ML-r2SCAN predicts that beryllium carbonate [R-3c, no. 167] has a predicted bandgap of 5.46 eV. ML-r²SCAN+rVV10 gives La3CuN [Pnma, no. 62] a predicted bandgap of 0.00 eV.